Machine-learning estimates, not calculations

TiSe(10-10) on top of RbCaF3(110) / estimated r2SCAN+rVV10 (remark: this method failed a lab check: work of separation) / work of separation 0.94 J/m²
MoSi2(101) on top of cubic TaN(100) / estimated r2SCAN+rVV10 / work of separation 2.8 J/m²
Re(0001) on WO2(111) (tugarinovite structure) / estimated r2SCAN+rVV10 (remark: this method has passed no lab check, and failed one on pairs that react) / work of separation 2.82 J/m²
P6/mmm NdGa2(0001) on P-6m2 GaSe(0001) / estimated r2SCAN+rVV10 (remark: this method failed a lab check: work of separation) / work of separation 1.33 J/m²
MgAu(111) on top of Ta(110) / estimated r2SCAN+rVV10 / work of separation 3.17 J/m²
SrHfO3(010) on top of AlNbO4(001) / estimated r2SCAN+rVV10 / work of separation 1.48 J/m²
Pt(100) on top of YCo5(10-10) / estimated r2SCAN+rVV10 / work of separation 4.4 J/m²
GaS(0001) on top of SnF3(111) / estimated r2SCAN+rVV10 / work of separation 0.15 J/m²
Cu2SiS3(010) on top of Na2Te(110) / estimated r2SCAN+rVV10 / work of separation 0.59 J/m²
Be(0001) on top of InGaN2(100) [wurtzite (11-20)] / estimated r2SCAN+rVV10 (remark: this method failed a lab check: work of separation) / work of separation 2.17 J/m²
ZrRu(110) on top of CeO2(111) / estimated r2SCAN+rVV10 (remark: this method failed a lab check: work of separation) / work of separation 2.67 J/m²
BaNb4O6(001) on top of CoPt(001) / estimated r2SCAN+rVV10 / work of separation 1.96 J/m²